| Crystal | Symmetry | Functional | Fluorine adsorption energy calculated with the HSE06 hybrid functional [eV] |
|---|---|---|---|
| Mo6Rh7(0001) | R-3m | an ML model of the study of adsorption in HSE06 (starting from r2SCAN's structures) | -0.88 |